Surrogate-model predictions

## monoclinic HfO2 in P21/c, P in place of one O atom beside a N atom occupying an O site
surrogate HSE06 results
binding energy in the neutral charge state: 2.38 eV

## SiC in F-43m, -1 state of the Cl_Si-V_Si pair, 3C
ML-estimated r2SCAN results
long-range migration barrier: 5.14 eV

## diamond cubic Si in Fd-3m, single Li interstitial next to the Te_Si substitutional defect
estimated HSE06 results
binding energy (positive if they attract) (Te_Si(+2) + Li_i(+1) → Te_Si–Li_i(+3)): -0.74 eV

## GaN in P63mc, migration of interstitial silicon, wurtzite, charge 0
ML-predicted r2SCAN results
diffusion barrier: 1.12 eV